Predictions of a model fitted to DFT for possibly hypothetical materials (not first-principles results)

At the ML-HSE06 hybrid DFT level, niobium incorporated on the tellurium sublattice (Nb_Te) in orthorhombic BaSc₂Te₄ (Pnma) (remark: further charges may be stable) shows a transition level above valence band (+1/0) of 0.48 eV. At the ML-r2SCAN+rVV10 level, tetragonal La₂HgS₄(114) (I-4m2) shows an ionization energy of 5.45 eV. At the ML-r2SCAN meta-GGA level, Mg3Cd on amorphous HfSiO4 (remark: a learned potential made the glass; this method failed a lab check) shows an effective work function of 3.66 eV. At the ML-r2SCAN meta-GGA level, the (100) surface of VPt (Cmcm) shows a work function of 4.55 eV. At the ML-r2SCAN meta-GGA level, a dilute Sb dopant in bcc tantalum shows a heat of solution from its element of -0.46 eV. According to ML-RPBE, monoclinic BaCa₄Au₂(001) (P2₁/m) has an adsorption energy of HCOO by RPBE of -3.25 eV. At the ML-r2SCAN+rVV10 level, Ho₂O₂Se(0001)/InAs(110) (remark: this method failed a lab check) shows a work of separation of 0.43 J/m². According to ML-HSE06 hybrid DFT, triclinic Sr₄Ca₂SiGe₂Se₁₂ (P1) has a predicted band gap of 2.67 eV. According to ML-r2SCAN meta-GGA, a dilute N solute in W (Im-3m) has a heat of solution from its element of 2.31 eV. According to ML-r2SCAN+rVV10, melt-quenched amorphous As₂₄Ge₁₆Se₃₆Te₂₄ (remark: a learned potential made the glass) has a Young's modulus of 17.5 GPa. At the ML-r2SCAN+rVV10 level, melt-quenched amorphous 84.4TiO₂-15.6Sc₂O₃ (mol%) (remark: a learned potential made the glass) shows a Young's modulus of 128 GPa. According to ML-r2SCAN meta-GGA, tetragonal Ir₂PtSb (P4/mmm) has a bulk modulus of 249 GPa.